Estimated by a model fitted to DFT

Compound	Method	Remark	Ideal work of separation [J/m2]
YPt3 (100) [Pm-3m] deposited on SrS2 (112) [I4/mcm]	estimated r2SCAN+rVV10	this method failed a lab check: work of separation	1.8
Pbcn Mo2C(010) on P-3m1 Ta2C(10-10)	estimated r2SCAN+rVV10	-	5.53
R-3m CdCN2(11-20) on Pnnm RuSb2(110)	estimated r2SCAN+rVV10	-	0.7
Ti4O5 (101) [I4/m] deposited on TeO2 (110) [P41212]	estimated r2SCAN+rVV10	this method failed a lab check: work of separation	3.93
YGe (001) [Cmcm] deposited on Fe3Si (110) [Fm-3m]	estimated r2SCAN+rVV10	-	2.34
LaPb3 (110) [Pm-3m] deposited on BN (110) [F-43m]	estimated r2SCAN+rVV10	this method failed a lab check: work of separation	1.02
Fm-3m VH2(111) on I41/amd TiO2(101)	estimated r2SCAN+rVV10	this method failed a lab check: work of separation	0.93
Pm-3n W(110) on C2/m BaBiO3(10-1)	estimated r2SCAN+rVV10	this method failed a lab check: work of separation	3.7
IrO2 (100) [P42/mnm] deposited on Nb3Au (100) [Pm-3n]	estimated r2SCAN+rVV10	-	5.63
ZrW2 (111) [Fd-3m] deposited on LaMg2 (111) [Fd-3m]	estimated r2SCAN+rVV10	-	3.44
Ir (110) [Fm-3m] deposited on CoF2 (110) [P42/mnm]	estimated r2SCAN+rVV10	this method failed a lab check: work of separation	1.12
Pm-3m PrHg(100) on P63/mmc SrCuAs(10-10)	estimated r2SCAN+rVV10	this method failed a lab check: work of separation	1.64